Surrogate-model predictions for possibly hypothetical materials (not first-principles results).

ML-r²SCAN run on Sr5MgMn4Cu6Pt4 [P63/mmc, no. 194] finished: visible light transmission (VLT) through a 10 nm film = 33.9 %